Source of all values: a machine-learned model estimating the named method's output, not calculations or measurements. Some random noise has been added.

With the ML-DFT (r2SCAN) functional, the minimum segregation energy (interface minus semiconductor interior, at the most favourable site) for selenium occupying one Ge site at the interface of Ge(110) with an overlayer of V (bcc) (remark: an idealized interface) works out to -2.9 eV.
This section concerns a single antimony atom replacing Si sitting between the Ca film and the Si(111) surface (remark: an idealized interface), whose segregation energy (minimum dopant energy over interface sites minus its energy within the semiconductor) in ML-DFT (r2SCAN) is -0.87 eV.
With exchange and correlation described by ML-DFT (r2SCAN), the best-site segregation energy for substitutional gallium on the Si site in the interfacial region of YRh2/Si(001) (remark: an idealized interface) is -0.90 eV.
The table lists the ML-DFT (r2SCAN) interfacial segregation energy (energy at the preferred interface site, taking the semiconductor interior as zero) for a single tellurium atom replacing Si at the interface that Si(110) forms with Ta (remark: an idealized interface) as -2.2 eV.
Result for the selenium-on-Ge substitution located at the Ge(111)/Sc (hcp) boundary (remark: an idealized interface), ML-DFT (r2SCAN) level, dopant segregation energy (positive if the dopant prefers the semiconductor interior to every interface site): -3.8 eV.
Within the ML-DFT (r2SCAN) approximation, the dopant segregation energy (positive if the dopant prefers the semiconductor interior to every interface site) for ScGa2 on Si(001) with phosphorus substituting for Si at the interface (remark: an idealized interface) takes the value -0.4 eV.
ML-DFT (r2SCAN) puts the dopant segregation energy for interstitial molybdenum located at the SiGe(001)/Re (hcp) boundary (remark: an idealized interface) at -3.3 eV.
The entry for substitutional boron at the buried interface of NbGe2 (CrSi2 type)-covered Si(110) (remark: an idealized interface) records the ML-DFT (r2SCAN) segregation energy (negative when the best interface site is more stable than a site inside the semiconductor) as -0.96 eV.
[ML-DFT (r2SCAN)] The segregation energy (minimum dopant energy over interface sites minus its energy within the semiconductor) for an interface between Ta2AlC and Si(001) containing the arsenic-on-Si substitution (remark: an idealized interface) is -0.9 eV.
According to ML-DFT (r2SCAN), the minimum segregation energy (interface minus semiconductor interior, at the most favourable site) for one sodium atom in an interstitial position at the interface of Nb3Rh (relaxed from COD 1538197) on Si(110) (remark: an idealized interface) equals -1.30 eV.
The minimum segregation energy (interface minus semiconductor interior, at the most favourable site) for carbon on the Si sublattice at the buried interface of Zr0.6Tm0.4O1.54N0.17-covered Si(001) (remark: an idealized interface; a learned potential made the glass), according to ML-DFT (r2SCAN), is about -1.2 eV.
For the interfacial segregation energy for nitrogen occupying one Si site at the junction of TiAl3 and Si(111) (remark: an idealized interface), the ML-DFT (r2SCAN) value is about -2.40 eV.
We report the ML-DFT (r2SCAN) interface segregation energy (referenced to the dopant inside the semiconductor, negative if the best interface site attracts it) for gallium at a site normally held by Si at the boundary between Si(001) and a film of Ba0.8La0.2O1.1 (remark: an idealized interface; a learned potential made the glass) as about -0.17 eV.
For the YGa (relaxed from COD 2310244)/Ge(001) heterointerface hosting the O_i defect (remark: an idealized interface), ML-DFT (r2SCAN) gives the bulk-to-interface transfer energy (dopant energy at the best interface site minus that in the semiconductor) as -2.8 eV.
